Estimates for ideal, clean interfaces

ML-r2SCAN+rVV10 predicts that P4/mmm NbRu(110) on P21212 Pd7Se4(100) has an interface separation energy of 3.4 J m⁻².
ML-r2SCAN+rVV10 gives Cmcm BaZnOS(001) on P-3m1 ZrSe2(0001) an interface separation energy of 0.35 J m⁻².
ML-r2SCAN+rVV10 predicts that tetragonal ZnGeAs2(110) covered by cubic Li2Te(110) has an interface separation energy of 0.56 J m⁻².
ML-r2SCAN+rVV10 predicts that β-Mo2N(001) covered by B27-TiB(001) has an interface separation energy of 5.51 J m⁻².
ML-r2SCAN+rVV10 predicts that I4/mmm La2O2Te(103) on P4mm BaTiO3(210) has an interface separation energy of 1.63 J m⁻².
ML-r2SCAN+rVV10 gives rhombohedral LaAlO3(10-11) covered by orthorhombic GdAlO3(110) an interface separation energy of 4.01 J m⁻².
ML-r2SCAN+rVV10 gives CsCl-type PrHg(111) covered by cubic CoSi2(111) an interface separation energy of 2.55 J m⁻².
ML-r2SCAN+rVV10 gives hexagonal GaN(11-20) covered by tetragonal Ti3Ge(101) (remark: this method failed a lab check: work of separation) an interface separation energy of 3.34 J m⁻².
ML-r2SCAN+rVV10 gives orthorhombic Co2Si(001) covered by α-Pt2Si(101) an interface separation energy of 3.48 J m⁻².
ML-r2SCAN+rVV10 gives D03 Fe3Si(110) covered by orthorhombic Cr3C2(001) an interface separation energy of 4.9 J m⁻².
ML-r2SCAN+rVV10 predicts that SnSe(100) (Pnma) covered by hexagonal Nd(0001) (remark: this method failed a lab check: work of separation) has an interface separation energy of 1.77 J m⁻².
ML-r2SCAN+rVV10 gives P4/nmm HfSiS(001) on P21/c Pd7Se2(001) an interface separation energy of 1.13 J m⁻².
ML-r2SCAN+rVV10 gives α-CdP2(100) covered by orthorhombic ZrSi(010) (remark: this method failed a lab check: work of separation) an interface separation energy of 1.15 J m⁻².
ML-r2SCAN+rVV10 gives P4/mmm TiAl(101) on Fm-3m Co(110) an interface separation energy of 4.68 J m⁻².
ML-r2SCAN+rVV10 predicts that hexagonal AlN(0001)A covered by loellingite FeAs2(001) has an interface separation energy of 2.29 J m⁻².
ML-r2SCAN+rVV10 gives F-43m GaN(100) on P4/nmm PrOCl(001) an interface separation energy of 0.94 J m⁻².
ML-r2SCAN+rVV10 predicts that Pm-3m TiTc(111) on Pa-3 PdAs2(111) has an interface separation energy of 4.7 J m⁻².
ML-r2SCAN+rVV10 predicts that bcc Mo(111) covered by cubic ScB12(111) has an interface separation energy of 5.43 J m⁻².
ML-r2SCAN+rVV10 predicts that fcc Al(110) covered by rock-salt PaN(100) has an interface separation energy of 1.61 J m⁻².
ML-r2SCAN+rVV10 gives hexagonal AuSn(10-10) covered by fcc Au(100) an interface separation energy of 1.77 J m⁻².
ML-r2SCAN+rVV10 gives rhombohedral Y2C(0001) covered by orthorhombic Cu2GeTe3(101) an interface separation energy of 2.23 J m⁻².
ML-r2SCAN+rVV10 predicts that P63/mmc Mg(10-10) on Pm-3m VRh3(111) has an interface separation energy of 3.14 J m⁻².
ML-r2SCAN+rVV10 predicts that P-31c Ti6O(0001) on Fm-3m Rh(100) has an interface separation energy of 6.56 J m⁻².
ML-r2SCAN+rVV10 predicts that cubic CoSi(100) covered by hexagonal V2AlC(0001) has an interface separation energy of 4.68 J m⁻².
ML-r2SCAN+rVV10 gives cubic Ge(110) covered by rhombohedral TlErS2(0001) an interface separation energy of 0.36 J m⁻².
ML-r2SCAN+rVV10 predicts that rhombohedral ZnPtF6(01-12) covered by pyroxene-type BiGaO3(010) has an interface separation energy of 0.43 J m⁻².
ML-r2SCAN+rVV10 predicts that ferroelectric orthorhombic ZrO2(110) covered by cubic Sc3InN(110) (remark: this method failed a lab check: work of separation) has an interface separation energy of 2.38 J m⁻².
ML-r2SCAN+rVV10 gives δ-Ni2Si(100) covered by orthorhombic PdSi(011) an interface separation energy of 3.2 J m⁻².
ML-r2SCAN+rVV10 predicts that zinc-blende ZnTe(110) covered by rock-salt LaBi(100) (remark: this method failed a lab check: work of separation) has an interface separation energy of 0.46 J m⁻².
ML-r2SCAN+rVV10 predicts that hexagonal Ho(0001) covered by tetragonal Ta2B(101) has an interface separation energy of 3.61 J m⁻².
ML-r2SCAN+rVV10 gives hexagonal V2AlC(0001) covered by tetragonal Hf5Te4(100) an interface separation energy of 2.13 J m⁻².
ML-r2SCAN+rVV10 predicts that orthorhombic Cu2SnTe3(010) covered by rutile IrO2(100) has an interface separation energy of 1.31 J m⁻².